Predictions of a model fitted to DFT for known or invented materials

When amorphous 58SiO2-18SrO-14ZrO2-10TiO2 (mol%) is calculated with ML-r2SCAN+rVV10 (remark: a learned potential made the glass), the ρ is 3.3 g/cm³.
When LaMnSbO [P4/nmm] is calculated with ML-r2SCAN+U, the low-frequency dielectric constant is 20.
When bilayer CrP2O7 is calculated with ML-r2SCAN+rVV10 (remark: this method failed a lab check), the interfacial work of separation is 0.34 J m-2.
We ran ML-r²SCAN on a neutral N vacancy in Mg4SnN4 [P-1] (N-rich) and found that its ΔE_f is 1.6 eV.
When TiNb7Si12 [Pm] is calculated with ML-r2SCAN, quasi-harmonic to first order, the direction-averaged linear expansion coefficient α_L(300 K) computed with the r2SCAN functional is 7 ×10⁻⁶ K⁻¹.
We ran ML-HSE06 on Sr9Pb3Ir8O36 [R32] and found that its predicted VBM–CBM gap is 0.8 eV.
When LiAl2AgP2N2O14 [P-1] is calculated with ML-r²SCAN, the isotope-pure κ_ph at T = 300 K, averaged over directions (BTE, r2SCAN) is 2.0 W/(m K).
We ran ML-HSE06 on C12H11BrMo2O2 [Pc] and found that its predicted VBM–CBM gap is 3.2 eV.